Estimated by a model fitted to DFT

With estimated r2SCAN+rVV10, we obtain for tetragonal AlInAs<sub>2</sub>(100) [zincblende (110)] covered by cubic MgPd(110) (remark: this method failed a lab check: work of separation) a work of separation of 1.44 J/m².
Calculations on L12 ScRh<sub>3</sub>(110) covered by Cu3Au-type VIr<sub>3</sub>(111) with estimated r2SCAN+rVV10 yield a work of separation of 4.52 J/m².